The (112) surface plane of LiMn₁₈Al₃Ge₄Ru₆ (space group P4/mmm, #123) was studied in ML-DFT-r2SCAN, where its r²SCAN adsorption energy of C equals 1.72 eV.
The (101) surface plane of Rh₂SnGa (space group Pmn2₁, #31) was studied in an ML model of the study of adsorption in HSE06+D4 (starting from r2SCAN+rVV10's structures), where its hydrogen adsorption energy E_ads at the HSE06-D4 level equals -0.53 eV.
The (321) surface plane of LaAu₂Ge₃ (space group I4/mmm, #139) was studied in ML-RPBE, where its adsorption energy of atomic nitrogen at the GGA-RPBE level equals 0.35 eV.
The (001) surface plane of Zr₆VSiB₄Rh (space group Pmma, #51) was studied in an ML model of the study of adsorption in HSE06 (starting from r2SCAN's structures), where its energy of oxygen adsorption with the Heyd–Scuseria–Ernzerhof (HSE06) functional equals -2.50 eV.
The (21-30) surface plane of Ca₂In (space group P-62m, #189) was studied in ML-DFT-r2SCAN, where its adsorption energy of CO calculated with the r²SCAN functional equals -1.50 eV.
Within an ML model of the study of adsorption in HSE06 (starting from r2SCAN's structures), the (010) surface plane of BiMg₂O₂(AsO₄) (space group Cmcm, #63) is found to have an E_ads of OH (HSE06) of 1.47 eV.
The (010) surface plane of Cu₄PuS₄ (space group P2₁/c, #14) was studied in ML-RPBE, where its adsorption energy of atomic hydrogen at the GGA-RPBE level equals 0.23 eV.
Within ML-DFT-r2SCAN, the (10-10) surface of Pr2Ti7Co12P7Au12 (space group P-6) is found to have a r²SCAN adsorption energy of C of 2.14 eV.